Approximate values from a learned model for materials that may not exist (not calculations):

Pm-3m SrTiO3(110) on R-3c InF3(10-11) / ML-r²SCAN+rVV10 (remark: this method failed a lab check) / work of interfacial separation 1.73 J m⁻²
MgPdF6(01-12) (R-3)/ZnSnP2(110) (I-42d) stack / ML-r²SCAN+rVV10 with HSE06 band edges / Ev(MgPdF6) - Ev(ZnSnP2) -3.29 eV
Zn2SnO4(010) (Imma) [spinel (110)] covered by LaMg(100) (Pm-3m) / ML-r²SCAN+rVV10 with HSE06 band edges (remark: this method failed a lab check) / barrier height ΦBn -0.24 eV
AlZr2O5I (P2_1/c) / ML-DFT-r2SCAN / r2SCAN-calculated ε_inf 4.35
K3Hf2F14 (P-1) / ML-DFT-HSE06 / predicted band gap 3.61 eV
Hf5Ge3 deposited on GaAs(001) / ML-r²SCAN with HSE06 band edges (remark: this method failed a lab check) / barrier height ΦBn 0.61 eV
GaNbIrO6 (P312) / ML-DFT-HSE06 / ΔEf -1.80 eV atom⁻¹
NiAl(110)/Mo5Si3(101) interface / ML-r²SCAN+rVV10 (remark: this method failed a lab check) / work of separation (WoS) 3.51 J m⁻²
(110) V2BaB surface (I-4) / ML-DFT-r2SCAN / r²SCAN adsorption energy of CO -2.20 eV
TaAlBi3Cl12 (Ima2) / ML-r²SCAN+rVV10 / ΔEf -1.33 eV atom⁻¹
Ni4Ge5Te3 (P-1) / ML-DFT-r2SCAN / shear modulus G 45.7 GPa
SrS(100) (Fm-3m) covered by NiB(010) (Cmcm) / ML-r²SCAN+rVV10 with HSE06 band edges (remark: this method failed a lab check) / barrier height ΦBn 1.51 eV
vanadium dioxide (VO2) (P-3m1), O vacancy diffusion, path: the easiest / ML-r²SCAN+rVV10 on a learned potential's paths / migration energy barrier 0.59 eV
tungsten (W), dilute B solute / ML-DFT-r2SCAN / E_sol relative to the pure solute element 1.01 eV
Ni8RhPt2 (Cm) / ML-DFT-r2SCAN / ħω_p 4.93 eV
Ca3CdO4 (Pmmn), at 300 K / ML-DFT-r2SCAN / lattice contribution to thermal conductivity in the isotopically pure limit 16.4 W m⁻¹ K⁻¹